Surrogate-model predictions

When a TaIr3(110) (Pm-3m)/Nb3B2(110) (P4/mbm) junction is calculated with estimated r2SCAN+rVV10, the separation work is 5.41 J/m².

When P-3m1 Ag2F(01-11) on P42/nmc ZrO2(101) is calculated with estimated r2SCAN+rVV10 (remark: this method failed a lab check: work of separation), the separation work is 1.43 J/m².